Estimated by a model fitted to DFT

When a FeNi(001) (P4/mmm)/Hf3Si2(110) (P4/mbm) junction is calculated with ML-r²SCAN+rVV10, the work of separation W_sep is 4.4 J/m^2.
When a Ti8C5(0001) (R-3m)/TcP3(100) (Pnma) junction is calculated with ML-r²SCAN+rVV10 (remark: this method failed a lab check: work of separation), the work of separation W_sep is 5 J/m^2.
When a Mo3Ge(100) (Pm-3n)/Al(111) (Fm-3m) junction is calculated with ML-r²SCAN+rVV10, the work of separation W_sep is 3.8 J/m^2.
We ran ML-r²SCAN+rVV10 on Im-3m Mo(111) on F-43m SiGe(110) (remark: this method failed a lab check: work of separation) and found that its work of separation W_sep is 3.9 J/m^2.
When Fm-3m CoSi2(110) on Fd-3m YPt2(110) is calculated with ML-r²SCAN+rVV10, the work of separation W_sep is 3.4 J/m^2.
When a Cd(0001) (P63/mmc)/CaTe(100) (Fm-3m) junction is calculated with ML-r²SCAN+rVV10 (remark: this method failed a lab check: work of separation), the work of separation W_sep is 0.5 J/m^2.
When P63/mmc Ta2GaC(0001) on I4/mcm Zr2Si(211) is calculated with ML-r²SCAN+rVV10, the work of separation W_sep is 4.4 J/m^2.
We ran ML-r²SCAN+rVV10 on a Nb(110) (Im-3m)/Si2CN4(100) (Aea2) junction (remark: this method failed a lab check: work of separation) and found that its work of separation W_sep is 2.5 J/m^2.